Estimated by a model fitted to DFT

* trigonal La2O2S(0001)/hexagonal GaS(0001) interface: surrogate r2SCAN+rVV10 separation work 0.32 J/m²
* Fm-3m YSe(100) on Cmmm BiTi8O7(010): surrogate r2SCAN+rVV10 separation work 1.51 J/m²
* rhombohedral PdCoO2(01-12)/rhombohedral SrCN2(11-20) interface: surrogate r2SCAN+rVV10 (remark: this method failed a lab check: work of separation) separation work 1.42 J/m²
* trigonal Sc2C(01-11)/rhombohedral KErTe2(10-14) interface: surrogate r2SCAN+rVV10 (remark: this method failed a lab check: work of separation) separation work 1.05 J/m²
* A15 Cr3Si(111)/rhombohedral Ti8C5(0001) interface: surrogate r2SCAN+rVV10 separation work 5.93 J/m²
* cubic SrMg(110)/trigonal Ta2C(01-11) interface: surrogate r2SCAN+rVV10 separation work 1.93 J/m²
* Cmcm SrSn(010) on P-6m2 LiPd(0001): surrogate r2SCAN+rVV10 separation work 1.74 J/m²
* Fm-3m Au(110) on Cmcm NiB(010): surrogate r2SCAN+rVV10 separation work 2.75 J/m²
* monoclinic CoGe(100)/hexagonal YB2(10-11) interface: surrogate r2SCAN+rVV10 separation work 2.97 J/m²
* hexagonal FeSn(20-21)/WC-type MoP(10-11) interface: surrogate r2SCAN+rVV10 separation work 2.66 J/m²
* rhombohedral PtTe(0001)/orthorhombic SrZnO2(001) interface: surrogate r2SCAN+rVV10 (remark: this method failed a lab check: work of separation) separation work 0.65 J/m²
* cubic LaS(100)/trigonal Ni2In3(01-11) interface: surrogate r2SCAN+rVV10 separation work 1.33 J/m²
* tetragonal Zr2Ni(101)/trigonal CaCd2P2(10-11) interface: surrogate r2SCAN+rVV10 (remark: this method failed a lab check: work of separation) separation work 2.18 J/m²
* Ir(001) on MgCO3(10−14) (calcite structure): surrogate r2SCAN+rVV10 (remark: this method failed a lab check: a work of adhesion's change between two substrates) ideal work of separation (W_sep) 0.65 J/m²
* face-centered cubic Ni(100)/cubic HoTl(100) interface: surrogate r2SCAN+rVV10 separation work 3.69 J/m²
* orthorhombic TlAgTe(001)/trigonal CaMg2Sb2(10-11) interface: surrogate r2SCAN+rVV10 separation work 0.7 J/m²